Estimated by a model fitted to DFT

B in place of one Hf atom next to a Si_Hf substitution in monoclinic HfO2 was studied in ML-estimated HSE06 (remark: shallow levels aren't counted), where its +1/0 thermodynamic level (from VBM) equals 0.87 eV.